## SrSbO<sub>4</sub> (#74)
ML-r2SCAN+U results
predicted least direct gap: 1.65 eV

## K<sub>4</sub>Ca<sub>3</sub>Cl<sub>10</sub> (#139)
ML-r2SCAN + spin-orbit coupling results
valence spin splitting coefficient α: 0.0000 eV Å

## Cs2SnTe4 (Pnma)
ML-r2SCAN+rVV10 results
distance to the next valence band: 0.002 eV

## C<sub>11</sub>H<sub>12</sub>N<sub>2</sub>O (#4)
ML-r2SCAN shifted to the HSE06 gap results
birefringence at long wavelengths: 0.204

## RbCdCl<sub>3</sub> (#62), Te<sub>Cl</sub>
ML-DD-RSH-CAM results
remark: further charges may be stable
transition level below conduction band (+1/0): 3.67 eV

## BaLa<sub>2</sub>H<sub>8</sub> (#71)
ML-r2SCAN + spin-orbit coupling results
conduction spin splitting coefficient α: 0.0000 eV Å

## Ta<sub>2</sub>Co<sub>3</sub>Zn (#189)
ML-DFT-r2SCAN results
reflectance (450 nm): 55.4 %

## C<sub>7</sub>H<sub>11</sub>N<sub>3</sub>S<sub>5</sub> (#4)
ML-r2SCAN+rVV10 shifted to the HSE06 gap results
predicted onset above band gap: 0.046 eV

## MgNiGe4 (I4/mcm)
ML-DFT-r2SCAN results
states at the Fermi level: 0.337 per eV per atom

## Y<sub>3</sub>Mg<sub>3</sub>IrCuV (#174)
ML-DFT-r2SCAN results
reflectance (550 nm): 59.8 %

## LiZn<sub>2</sub>LaTe<sub>4</sub> (#121)
ML-r2SCAN + spin-orbit coupling results
valence spin splitting coefficient α: 0.1328 eV Å

## HgGaSeCl (#156)
ML-DFT-HSE06 results
predicted band gap with spin-orbit coupling: 1.67 eV

## Ba<sub>4</sub>InIr<sub>3</sub>O<sub>12</sub> (#12)
ML-DFT-r2SCAN results
net moment: 0.001 μB per atom

## DyY<sub>6</sub>Al<sub>9</sub>In<sub>4</sub>Sn (#187)
ML-DFT-r2SCAN results
widest phonon gap: 20 cm-1

## RbLiSc2O4 (P63/mmc)
ML-r2SCAN+rVV10 results
volume: 12.1 Å³ per atom

## K<sub>2</sub>HgO<sub>2</sub> (#139)
ML-r2SCAN shifted to the HSE06 gap results
birefringence at long wavelengths: 0.40